Surrogate-model predictions

With ML-estimated HSE, we obtain for a defect pair of Se substituting for S and Al substituting for Mo in 2H-moly disulfide (space group #194) an association energy (neutral defects, > 0 is attractive) of 0.05 eV. Calculations on a defect pair of a Mn interstitial and a missing P atom in zinc-blende indium monophosphide with surrogate HSE yield an association energy (neutral defects, > 0 is attractive) of 1.65 eV.